Surrogate-model predictions for real and hypothetical materials (not simulated directly).

a-Hf$_{0.52}$Al$_{0.48}$O$_{1.46}$N$_{0.2}$; ML-r2SCAN+rVV10 (remark: a learned potential made the glass); density (d) 7.08 g/cm³
CrGa3C3 in P63/mmc, (10-11) surface; ML-r2SCAN; γ$_{surf}$ 1.22 J/m^2
a-Nb$_{60}$As$_{9}$Se$_{31}$ (at.%); ML-r2SCAN with HSE06's shift (remark: a learned potential made the glass; this method failed a lab check); predicted optical band gap E$_{g}$ from the Tauc plot 2.49 eV
monoclinic CdZn$_{2}$Be$_{2}$Te$_{5}$ in C2, monoclinic; ML-r2SCAN+rVV10; modulus of rigidity 27.3 GPa